Estimated by a model fitted to DFT

{"compound": "P63/mmc Mg(0001) on R-3c Ga2O3(01-12)", "method": "ML-estimated r2SCAN+rVV10", "remark": "this method failed a lab check: work of separation", "work of separation [J/m²]": 1.8}
{"compound": "P4/mmm MnGa(001) on P42/mnm CoF2(101)", "method": "ML-estimated r2SCAN+rVV10", "remark": "this method failed a lab check: work of separation", "work of separation [J/m²]": 1.9}
{"compound": "vanadium(111) [Im-3m]/bismuth ruthenate (111) [Fd-3m] interface", "method": "ML-estimated r2SCAN+rVV10", "work of separation [J/m²]": 5.1}
{"compound": "nickel monoaluminide (110) [Pm-3m]/potassium magnesium fluoride (100) [Pm-3m] interface", "method": "ML-estimated r2SCAN+rVV10", "remark": "this method failed a lab check: work of separation", "work of separation [J/m²]": 0.6}
{"compound": "calcium hydride (001) [Pnma]/bismuth oxyselenide (101) [I4/mmm] interface", "method": "ML-estimated r2SCAN+rVV10", "work of separation [J/m²]": 0.6}
{"compound": "NdPt2(111) [Fd-3m]/aluminum(111) [Fm-3m] interface", "method": "ML-estimated r2SCAN+rVV10", "work of separation [J/m²]": 3.4}
{"compound": "TmTl(111) [Pm-3m]/copper(110) [Fm-3m] interface", "method": "ML-estimated r2SCAN+rVV10", "work of separation [J/m²]": 2.5}
{"compound": "Pm-3m NdZn(111) on R-3m Pt3Te4(0001)", "method": "ML-estimated r2SCAN+rVV10", "work of separation [J/m²]": 2.1}
{"compound": "Ti2AlC(0001) [P6_3/mmc]/CoPt(101) [P4/mmm] interface", "method": "ML-estimated r2SCAN+rVV10", "work of separation [J/m²]": 5.2}
{"compound": "platinum silicide (101) [Pnma]/xenon difluoride (101) [I4/mmm] interface", "method": "ML-estimated r2SCAN+rVV10", "remark": "this method failed a lab check: work of separation", "work of separation [J/m²]": 1.5}
{"compound": "Sc3InN(111) [Pm-3m]/titanium diselenide (0001) [P-3m1] interface", "method": "ML-estimated r2SCAN+rVV10", "work of separation [J/m²]": 2}
{"compound": "boron subphosphide (10-11) [R-3m]/ZnPtF6(01-12) [R-3] interface", "method": "ML-estimated r2SCAN+rVV10", "work of separation [J/m²]": 2.2}
{"compound": "SrTl(111) [Pm-3m]/aluminum(110) [Fm-3m] interface", "method": "ML-estimated r2SCAN+rVV10", "work of separation [J/m²]": 1.4}
{"compound": "R-3m PtTe(0001) on I41/a SrZnF4(112)", "method": "ML-estimated r2SCAN+rVV10", "remark": "this method failed a lab check: work of separation", "work of separation [J/m²]": 0.3}
{"compound": "Pm-3m MgAg(110) on Pnnm OsSb2(110)", "method": "ML-estimated r2SCAN+rVV10", "remark": "this method failed a lab check: work of separation", "work of separation [J/m²]": 1.6}
{"compound": "Ni3Sn4(20-1) [C2/m]/barium ditelluride (112) [I4/mcm] interface", "method": "ML-estimated r2SCAN+rVV10", "remark": "this method failed a lab check: work of separation", "work of separation [J/m²]": 1}
{"compound": "V3B2(201) [P4/mbm]/Co2MnSi(110) [Fm-3m] interface", "method": "ML-estimated r2SCAN+rVV10", "work of separation [J/m²]": 5}
{"compound": "lutetium(10-11) [P6_3/mmc]/MgAg(110) [Pm-3m] interface", "method": "ML-estimated r2SCAN+rVV10", "work of separation [J/m²]": 2.3}
{"compound": "Nb3Se4(10-10) [P6_3/m]/BiGaO3(001) [Pcca] interface", "method": "ML-estimated r2SCAN+rVV10", "remark": "this method failed a lab check: work of separation", "work of separation [J/m²]": 1}
{"compound": "Sc3InN(110) [Pm-3m]/germanium selenide (100) [Pnma] interface", "method": "ML-estimated r2SCAN+rVV10", "remark": "this method failed a lab check: work of separation", "work of separation [J/m²]": 1.7}
{"compound": "thallium(0001) coating on ruthenium dioxide (100)", "method": "ML-estimated r2SCAN+rVV10", "remark": "this method has passed no lab check, and failed one on pairs that react", "work of separation [J/m²]": 1.2}
{"compound": "vanadium(110) coating on 4H-type silicon carbide (11−20)", "method": "ML-estimated r2SCAN+rVV10", "remark": "this method failed its lab check", "work of separation [J/m²]": 4.7}
{"compound": "Cmcm ZrSi(010) on Fm-3m Fe3Al(100)", "method": "ML-estimated r2SCAN+rVV10", "work of separation [J/m²]": 3.6}
{"compound": "lanthanum(001) coating on vanadium nitride (001)", "method": "ML-estimated r2SCAN+rVV10", "remark": "this method has passed no lab check, and failed one on pairs that react", "work of separation [J/m²]": 2}